Nb0.43Ti0.34Hf0.23Ox glass
functional: ML-r2SCAN+rVV10
remark: a learned potential made the glass
E-modulus: 101 GPa

Rh2P in contact with InGaAs2 (001)
functional: ML-r2SCAN with HSE06 band edges
remark: this method failed a lab check
Schottky barrier height for electrons: -0.01 eV

Ba4UN4 in C2
functional: ML-DFT-r2SCAN
remark: without LO-TO splitting
maximum zone-center phonon frequency (no LO-TO splitting): 585 cm⁻¹

trigonal CaI2 (0001) on a hexagonal MoTe2 (0001) substrate
functional: ML-r2SCAN+rVV10
remark: this method failed a lab check
ideal work of separation (W_sep): 0.21 J/m^2

hexagonal Sr2(NO3)(OH)3 in P-62m, Li substitutional on Sr (Li_Sr)
functional: ML-DD-RSH-CAM
remark: further charges may be stable
(0/−1) thermodynamic transition level above the valence band edge: 2.99 eV

interface between Au (001) and Sr2TiO4 (001) (K2NiF4 type)
functional: ML-r2SCAN+rVV10 with HSE06 band edges
Schottky barrier height for electrons: 1.66 eV

(10-2)-oriented monoclinic HfZr4C4 surface in C2/c
functional: ML-DFT-r2SCAN
WF: 3.38 eV

Sc3RuC4 on AlGaN2(000-1)
functional: ML-r2SCAN with HSE06 band edges
remark: this method failed a lab check
Schottky barrier height for electrons: 1.37 eV

BaHf0.5Sn0.5O3/CaSnO3 on Ba0.5Pb0.5TiO3(001)
functional: an ML model of a dielectric-dependent hybrid + spin-orbit coupling
remark: this method failed a lab check
CBM of the second layer relative to the first layer: -2.22 eV

tetragonal Ta9O21(AsO4) in I-4
functional: ML-DFT-r2SCAN
orientation-averaged linear expansion coefficient α(300 K): 2.4 10⁻⁶/K

tetragonal AlGaCo11Mo11 in P4/nmm
functional: ML-DFT-r2SCAN
modulus of elasticity in shear: 114 GPa

cubic Sr6HfO8 in Fm-3m, Nb substitutional on Hf (Nb_Hf), under the most favorable growth conditions for the defect
functional: ML-r2SCAN with HSE06 band edges
remark: further charges may be stable
E_form (E_F at midgap): -0.54 eV